ML-r²SCAN+rVV10 gives bilayer MgGa2Se6 (remark: this method failed a lab check) a separation work of 0.27 J/m^2.

ML-TASK predicts that Zn3InGa2As3S3 [Pmm2] has a predicted bandgap energy of 1.7 eV.

ML-r²SCAN+rVV10 with HSE06 band edges gives the Pb(111)/FeP$_2$(010) interface, lattice match 3 (remark: this method failed a lab check) a Schottky barrier Φ$_n$ of 0.4 eV.

ML-r²SCAN+rVV10 with HSE06 band edges predicts that PtTe$_2$ monolayer in contact with VN(100) (remark: this method failed a lab check) has a Schottky barrier Φ$_n$ of 0.5 eV.